Learned estimates of DFT results for known or invented materials.

- C2H6ZnO6 (space group Cmme, #67): ML-r2SCAN+U+rVV10 bulk modulus −V(∂P/∂V) 28 GPa
- Nb2ScSb3 (space group P-4m2, #115): ML-r2SCAN meta-GGA bulk modulus −V(∂P/∂V) 114 GPa
- LaPdPt4Ga2 (space group P4/mmm): ML-r2SCAN meta-GGA bulk modulus −V(∂P/∂V) 154 GPa
- WZrB2 (space group I4mm, #107): ML-r2SCAN meta-GGA bulk modulus −V(∂P/∂V) 264 GPa